At the ML-r2SCAN+rVV10 level, cubic CaO(100)/cubic TaIr3(100), lattice match 2 (remark: this method failed a lab check) shows a work per unit area to separate the interface into two free surfaces of 1.84 J m⁻².

According to ML-DD-RSH-CAM, Cs vacancy in CsErCdO3 [Cmcm] (remark: further charges may be stable; 4f levels left out) has a (−1/0) thermodynamic transition level above the valence band edge of 1.58 eV.

According to ML-r2SCAN+rVV10, glassy Zn–Ti–In–O (34.8 at.% Zn, 8.6 at.% Ti, 1.8 at.% In and 54.8 at.% O) (remark: a learned potential made the glass) has a density (d) of 5.31 g cm⁻³.

At the ML-r2SCAN+rVV10 level, Ag(001) on La-ended La2SiO5(010) (X1 oxyorthosilicate structure) (remark: this method failed a lab check) shows a reversible work per unit area to separate the interface into two free surfaces of 0.71 J m⁻².

At the ML-r2SCAN+rVV10 level, 1L WSi2N4 contacted by Ca2N shows a Wad (unrelaxed) of 0.77 J m⁻².

According to ML-r2SCAN+U+rVV10, monoclinic Cu5La5SiO12 [Pm, No. 6] has a predicted Eg of 2.42 eV.

At the ML-r²SCAN level, a cubic B2CoN(100) slab [Pm-3m, No. 221] shows a WF of 4.67 eV.

According to ML-r2SCAN+rVV10 with HSE06 band edges, the TiO2(101) [I41/amd]/tetragonal HgCdTe2(100) [zincblende (110)] interface has a band offset VBM(TiO2) − VBM(HgCdTe2) of -3.15 eV.

According to ML-r²SCAN, hexagonal Y2Rh3Sb [P63/mmc, No. 194] has a Drude plasma energy ħΩ_p of 3.06 eV.

At the ML-r²SCAN level, orthorhombic YNiIn4 [Cmcm, No. 63] (remark: without LO-TO splitting) shows a maximum zone-center phonon frequency (no LO-TO splitting) of 221 cm⁻¹.

At the ML-r2SCAN+rVV10 level, Cu(BF4)F2 [P21/c] shows an electron effective mass m* of 8.3 m₀.

At the ML-r2SCAN+rVV10 with HSE06 band edges level, the CuAu(101)/BaO-terminated BaZrO3(001) (cubic perovskite type) interface shows an Ec − EF at the interface of 2.30 eV.

At the ML-r2SCAN with HSE06 band edges level, Al on Be's site in Cd3BeS4 [P-43m] (remark: further charges may be stable) shows a (0/+1) thermodynamic transition level above the valence band edge of 2.74 eV.

According to ML-r2SCAN+rVV10, orthorhombic GeAuS [Pnna, No. 52] (temperature: 300 K) has a κL (isotopically pure) of 2.27 W/m·K.

At the ML model of a dielectric-dependent hybrid + SOC level, the β-AlInxGa1−xO3 (x = 0.25)–β-AlxIn1−xGaO3 (x = 0.5) heterointerface, strained to β-Ga2O3 (010) (remark: this method failed a lab check) shows a band offset VBM(β-AlIn0.25Ga0.75O3) − VBM(β-Al0.5In0.5GaO3) of -0.29 eV.

According to ML-r2SCAN with HSE06 band edges, a barium dopant on a scandium site (BaSc) in rhombohedral Li2ScIO6 [R3, No. 146] (remark: further charges may be stable) has a (−1/0) thermodynamic transition level above the valence band edge of 1.60 eV.

According to an ML model of a dielectric-dependent hybrid + SOC, the β-(InxGa1−x)2O3 (x = 0.125)–β-AlxIn1−xGaO3 (x = 0.5) heterointerface, strained to β-AlIn0.5Ga0.5O3 (010) (remark: this method failed a lab check) has a band offset VBM(β-In0.25Ga1.75O3) − VBM(β-Al0.5In0.5GaO3) of -0.22 eV.

According to ML-r²SCAN, the (101) surface of Ba3PdAs2 [Pnma] has a specific surface energy of 0.49 J m⁻².

At the ML-r²SCAN level, Sn at infinite dilution in hcp wolfram shows an impurity solution energy relative to its pure element of 1.88 eV.

According to ML-r2SCAN+rVV10 with HSE06 band edges, Pnnm Zr2Se(010) on C2/c Ta2O5(100) (remark: this method failed a lab check) has an Ec − EF at the interface of 0.43 eV.

According to ML-r2SCAN+rVV10, tetragonal HTh4Se3 [I4/mmm, No. 139] has a predicted Eg of 0.00 eV.

According to an ML model of a learned potential, amorphous Al50Mg42Ta8 oxide has a mass per unit volume of 3.58 g cm⁻³.

According to ML-r2SCAN+rVV10, triclinic C20H18CdN2O10 [P-1, No. 2] has an electron effective mass m* of 8.7 m₀.

According to ML-r²SCAN, As solute in W at 600 K has a free energy of grain boundary segregation of -1.87 eV.